ML estimates for possibly hypothetical materials (not calculations).

Calculations on tetragonal MnF2 (100) on top of 4H SiC (11-20) with ML-r2SCAN+rVV10 with HSE06 band edges yield an electron barrier from SiC into MnF2 of 0.6 eV.

With ML-r2SCAN+rVV10 with HSE06 band edges, we obtain for cubic SrS (100) on top of cubic BaF2 (110) an electron barrier from BaF2 into SrS of -0.8 eV.

With ML-r2SCAN+rVV10 with HSE06 band edges, we obtain for Fd-3m Si(110) on Pm-3m TlCl(110), fit 2 an electron barrier from TlCl into Si of 0.6 eV.

Calculations on R-3m Ba3As2O8(0001) on Fm-3m Rb2PbCl6(111) with ML-r2SCAN+rVV10 with HSE06 band edges yield an electron barrier from Rb2PbCl6 into Ba3As2O8 of 5.0 eV.